Throughout this document, values are a machine-learned model's estimates of what the named functional would produce, not calculations or measurements. Some random noise has been added.

Note that the ML-HSE06 defect binding energy (pair and separate parts all uncharged, positive means bound) for the first-neighbour pair formed by an extra W atom on the monolayer and substitutional F on the S site in monolayer WS2 is 2.2 eV.
If ML-HSE06 is used for GaP with Sb on the Ga sublattice sitting right next to interstitial Cr, the resulting complex binding energy (sum of the two neutral formation energies minus that of the neutral pair) is 0.7 eV.
Note that the ML-r2SCAN best-site segregation energy for the Tm/SiGe(001) interface with Ga on the Si sublattice (remark: an idealized interface) is about -0.7 eV.
Modelling a single Sb atom replacing Si at the plane of contact between Pd and SiGe(110) (remark: an idealized interface) with ML-r2SCAN, one finds that the segregation energy is -1.3 eV.
Here the impurity-modified work of separation for the interface between Cr(110) and matlockite-type LaOBr(001) containing 1.2e15 atoms/cm² of Cr (remark: not checked against measurements) is given by ML-r2SCAN as 0.36 J/m2.
Entry for a film of Rh(111) on delafossite-type PdCoO2(01-12) with 1.5 atoms/nm² of F at the interface (remark: not checked against measurements): ML-r2SCAN relaxed separation work (lower of the values for leaving the impurity on the film or on the substrate) = 1.6 J/m².
With exchange and correlation described by ML-HSE06, the binding energy (drop in energy from two distant neutral defects to one neutral pair) for one Mn atom in an interstitial position in the first coordination shell of the Sc interstitial in 3C-SiC is 2.3 eV.
The short answer is that the ML-HSE06 neutral-pair binding energy for the Ge monovacancy in SiGe (F-43m) after capturing one N atom in an interstitial position is 2.62 eV.
For the neutral complex binding energy of substitutional Ca on the Ge site immediately neighbouring one Cd atom in place of a host Ge atom in Ge (Fd-3m), ML-HSE06 yields 1.6 eV.
